To the reader: each result here is what a machine-learned model estimates the named functional would give, not a calculation or measurement. Some random noise has been added.

For an added W atom on top of the layer paired with substitutional C on the Se site at nearest-neighbour distance in monolayer MoSe2, the pair binding energy (neutral charge states, negative if unbound) at the ML-HSE06 level of theory is about 0.7 eV.
The pairing energy (isolated neutral defects minus neutral pair, positive if bound) obtained with ML-HSE06 for the nearest-neighbour pair of interstitial H and substitutional Sb on the Zr site in monoclinic ZrO2 is 0.7 eV.
Within ML-HSE06, the association energy (energy released on pairing, with all species neutral) for a defect pair in GaAs with interstitial Au next to Br at a site normally held by As comes to 1.1 eV.
For interstitial Sc and Bi at a site normally held by S in adjacent positions in the bulk 2H-MoS2 lattice, we find the ML-HSE06 neutral-pair binding energy (positive when the pair is more stable than its separate neutral parts) to be 1.0 eV.
In the ML-HSE06 description of an extra Ni atom on the monolayer next to Ag at a site normally held by Te in monolayer MoTe2, the defect-pair binding energy (all species neutral, positive for attraction) is 1.25 eV.
We report the ML-HSE06 defect-defect binding energy for the nearest-neighbour configuration of Mn at an interstitial site and the Mo interstitial in GaAs (remark: all defects neutral) as about 1.6 eV.
For a defect pair in zinc-blende GaP with a single C atom replacing P next to the As_P substitutional defect, the neutral complex binding energy at the ML-HSE06 level of theory is 0.1 eV.
Entry for a pair of adjacent defects in SiC (P63mc) comprising one B atom in place of a host Si atom and an interstitial Co atom (remark: all defects neutral): ML-HSE06 pairwise binding energy = about 3.18 eV.
With the ML-HSE06 functional, the complex binding energy (sum of the two neutral formation energies minus that of the neutral pair) for InP (F-43m) containing substitutional Mn on the In site and a single S interstitial as nearest neighbours works out to 1.03 eV.
For the defect binding energy (pair and separate parts all uncharged, positive means bound) of Si3N4 (P63/m) in which an empty Si lattice site has captured the Li interstitial, ML-HSE06 yields 6.2 eV.
If ML-HSE06 is used for Zr on the Si sublattice adjacent to substitutional P on the C site in SiC (P63mc), the resulting binding energy (separated minus paired, all defects neutral) is 0.29 eV.
The ML-HSE06 value of the neutral-state binding energy for the first-neighbour pair formed by vanadium at a site normally held by Al and one Cd atom in place of a host Al atom in wurtzite AlN is about 5.1 eV.
What does ML-HSE06 give for the pair binding energy of a single Ag atom replacing Zn next to Br substituting for O in wurtzite ZnO (remark: all defects neutral)? about 2.8 eV.
